Formula	Space group	System	Method	Remark	Result
trigonal BaAlIrO6(0001) surface	P312	-	ML-r²SCAN	-	surface energy 0.7 J/m2
trigonal MgPNS2	P-3	V_N	ML-r²SCAN with HSE06 band edges	further charges may be stable	transition level above valence band (+1/0) 1.8 eV